Rough figures, taken from calculations and perturbed at random

When Si on Hf's site next to Ta on Hf's site in monoclinic HfO2 (space group P21/c) is calculated with approximate HSE06 hybrid DFT (remark: some electrons of Si_Hf–Ta_Hf(-2) may be the host's own), the ε(1-/2-) − E_v is 5.07 eV.